Estimated by a model fitted to DFT

baddeleyite-type HfO2, interstitial Fe next to interstitial H (Fe_i–H_i)
functional: ML-HSE06
E_b for Fermi level at the host's own trapped hole's level (positive = bound): -1.2 eV

baddeleyite (ZrO2), Be at the Zr position next to a Zr monovacancy (Be_Zr–V_Zr)
functional: ML-estimated HSE06
E_b for (Be_Zr–V_Zr)^{6-} from Be_Zr^{2-} + V_Zr^{4-} (positive = bound): -0.7 eV

AlN (space group P63mc), Pd migration by the interstitial mechanism, wurtzite, charge +2
functional: estimated HSE06
migration barrier: 1.66 eV

3C-SiC (space group F-43m), P on C's site next to Pd on Si's site
functional: ML-predicted HSE06
E_b for Fermi energy at the valence band edge (positive = bound): 0.22 eV